Values estimated by a neural network for possibly hypothetical materials:

| compound | symmetry | functional | estimated surface electronic gap [eV] |
|---|---|---|---|
| (10-10) Rb2LiC6N9 surface | No. 176 | ML-r²SCAN | 4.77 |